formula & symmetry & case & functional & remark & result \\
\hline
amorphous indium-germanium-arsenic (44 at.% In, 9 at.% Ge and 47 at.% As) & - & - & ML-r2SCAN with HSE06's shift & a learned potential made the glass; this method failed a lab check & predicted Tauc gap energy E$_{T}$ 0.64 eV \\
Cs$_{2}$PtTe$_{2}$ & C2/m & V$_{\mathrm{Cs}}$ & ML-DFT-HSE06 & further charges may be stable & transition level ε(+1/0) measured from the VBM 0.08 eV \\
Sc$_{4}$Ag$_{3}$In$_{2}$ & C2/m & - & ML-DFT-r2SCAN & - & plasma energy 2.68 eV \\
ordered AgIn$_{0.5}$Al$_{0.5}$TeSe & C2 & - & ML-r2SCAN and r2SCAN+rVV10 & - & static dielectric constant 10.3 \\
La$_{4}$Rh$_{3}$/Si (110) metal-semiconductor junction & - & - & ML-r2SCAN with HSE06 band edges & this method failed a lab check & n-type Schottky barrier 0.44 eV \\
Sr$_{3}$GaN$_{3}$ & Pnma & temperature: 300 & ML-DFT-r2SCAN & - & isotopically pure average lattice thermal conductivity at 300 K (r2SCAN, BTE) 3.02 W m⁻¹ K⁻¹ \\
amorphous Zn51Ba49 oxide & - & - & ML-r2SCAN+rVV10 & a learned potential made the glass & Young modulus 50.3 GPa \\
VMo$_{2}$ & P-3m1 & - & ML-DFT-r2SCAN & - & bulk modulus B$_{0}$ 248 GPa \\
Pnma PdGe(011) on P-6m2 TaN(10-11) & - & - & ML-r2SCAN+rVV10 & this method failed a lab check & W$_{sep}$ 3.41 J/m2 \\
La$_{2}$MgTiO$_{6}$ & R3c & 300 K & ML-DFT-r2SCAN & - & lattice thermal conductivity κ$_{l}$ in the absence of isotopic disorder 3.20 W m⁻¹ K⁻¹ \\
Y$_{10}$Sb$_{5}$P$_{3}$S$_{12}$ & Pmmm & - & ML-r2SCAN+rVV10 & - & plasma energy 3.66 eV \\
Ba2SmRbHf4O12 & Pm & - & ML-DFT-r2SCAN & - & modulus of elasticity in shear 96 GPa \\
YIn2TaO7 & Ibam & - & ML-r2SCANh & - & E$_{f}$ -2.71 eV per atom \\
Ru (11-20)/1L-HfS$_{2}$ contact & - & - & ML-r2SCAN+rVV10 & - & energy per unit area to separate the interface into unrelaxed slabs 2.78 J/m2 \\
amorphous arsenic-antimony-tellurium (67 at.% As, 14 at.% Sb and 19 at.% Te) & - & - & ML-r2SCAN with HSE06's shift & a learned potential made the glass; this method failed a lab check & predicted Tauc gap energy E$_{T}$ 0.53 eV \\
Mo$_{3}$Mg/a-ZrO$_{2}$ & - & - & ML-DFT-r2SCAN & a learned potential made the glass & work per unit area to separate the interface without relaxation 2.38 J/m2 \\
cobalt-titanium glass (64 at.% Co and 36 at.% Ti) & - & - & ML-DFT-r2SCAN & a learned potential made the glass & per-atom formation energy -0.11 eV per atom \\
Cs15Re4Tc2P6H6I18 & Cmce & (110) surface & ML-r2SCAN+rVV10 & - & surface energy γ 0.22 J/m2 \\
fcc Al (100)/PbFCl-type NdSF (001) contact & - & - & ML-r2SCAN+rVV10 with HSE06 band edges & this method failed a lab check; 4f levels left out & n-type Schottky barrier -0.24 eV \\
amorphous Fe43B22Co27Cr8 & - & - & ML-DFT-r2SCAN & a learned potential made the glass & per-atom formation energy 0.04 eV per atom \\
PrNd$_{7}$Mo$_{8}$O$_{28}$ & P2$_{1}$/c & - & ML-r2SCAN+U & - & E$_{f}$ -2.88 eV per atom \\
Mn6Al5Si6 & I4mm & (101) surface & ML-r2SCAN+rVV10 & - & surface energy γ 2.26 J/m2 \\
Ni2GaAlS5 & C2/m & (100) surface, from the bulk band edges & ML-r2SCAN+rVV10 & - & ionization potential (IP) 5.90 eV \\
P4/nmm BaZrN2(001) on I-42m Ag2ZnSnS4(001) & - & - & ML-r2SCAN+rVV10 & this method failed a lab check & W$_{sep}$ 1.07 J/m2 \\